crystal	theory	remark	Young's modulus [GPa]
a-PbSe4	ML-r²SCAN+rVV10	a learned potential made the glass	16.6
amorphous lithium silicon oxide (Li0.53Si0.47O1.205)	ML-r²SCAN+rVV10	a learned potential made the glass	71
a-Zn-Si-S (35 at.% Si and 24 at.% S, balance Zn)	ML-r²SCAN+rVV10	a learned potential made the glass	76
a-SiBaZrON (26.9 at.% Si, 7.9 at.% Ba, 4.8 at.% Zr, 38.7 at.% O and 21.7 at.% N)	ML-r²SCAN+rVV10	a learned potential made the glass	92
amorphous Sb36Si11S53	ML-r²SCAN+rVV10	a learned potential made the glass	18.6
a-SiBaAlCaON (21.7 at.% Si, 7.2 at.% Ba, 6.8 at.% Al, 4.4 at.% Ca, 49.1 at.% O and 10.8 at.% N)	ML-r²SCAN+rVV10	a learned potential made the glass	80
amorphous Co-Al alloy (36 at.% Al, balance Co)	ML-r2SCAN	a learned potential made the glass; the modulus is about 15% above a fully relaxed glass's	156
amorphous gallium tungsten zinc oxide (Ga0.34W0.33Zn0.33O1.83)	ML-r²SCAN+rVV10	a learned potential made the glass	57
amorphous tantalum zirconium hafnium lanthanum oxide (Ta0.35Zr0.32Hf0.24La0.09O2.13)	ML-r²SCAN+rVV10	a learned potential made the glass	117
amorphous Sb27Ge28S45	ML-r²SCAN+rVV10	a learned potential made the glass	28.4
a-As-Ge-Te-Se (30 at.% Ge, 21 at.% Te and 17 at.% Se, balance As)	ML-r²SCAN+rVV10	a learned potential made the glass	27.2
a-ZrAlON (34.1 at.% Zr, 7.5 at.% Al, 16.4 at.% O and 42.1 at.% N)	ML-r²SCAN+rVV10	a learned potential made the glass	156
a-Se-Sb-Ge (17 at.% Sb and 11 at.% Ge, balance Se)	ML-r²SCAN+rVV10	a learned potential made the glass	16.1
a-Se-S-As (31 at.% S and 26 at.% As, balance Se)	ML-r²SCAN+rVV10	a learned potential made the glass	12.8
a-AlLaZrON (31 at.% Al, 6.4 at.% La, 5.6 at.% Zr, 36.5 at.% O and 20.5 at.% N)	ML-r²SCAN+rVV10	a learned potential made the glass	144
a-TiBON (27 at.% Ti, 11 at.% B, 45.3 at.% O and 16.8 at.% N)	ML-r²SCAN+rVV10	a learned potential made the glass	130
a-Ge-O-Sb (37 at.% O and 15 at.% Sb, balance Ge)	ML-r²SCAN+rVV10	a learned potential made the glass	55
amorphous indium germanium zinc tin oxide (In0.58Ge0.24Zn0.12Sn0.06O1.59)	ML-r²SCAN+rVV10	a learned potential made the glass	100
a-Ge-Ga-Sb-Se (33 at.% Ga, 14 at.% Sb and 14 at.% Se, balance Ge)	ML-r²SCAN+rVV10	a learned potential made the glass	66
amorphous tellurium niobium aluminum oxide (Te0.44Nb0.43Al0.13O2.15)	ML-r²SCAN+rVV10	a learned potential made the glass	60
amorphous tellurium tantalum oxide (Te0.79Ta0.21O2.105)	ML-r²SCAN+rVV10	a learned potential made the glass	54
a-Si0.582N0.418:H (21 at.% H, ρ = 2.321 g/cm³)	ML-r²SCAN+rVV10	a learned potential made the glass	122
a-Ge-Te-S (30 at.% Te and 16 at.% S, balance Ge)	ML-r²SCAN+rVV10	a learned potential made the glass	35.0
amorphous Ni-Co-B alloy (25 at.% Co and 17 at.% B, balance Ni)	ML-r2SCAN	a learned potential made the glass; the modulus is about 15% above a fully relaxed glass's	140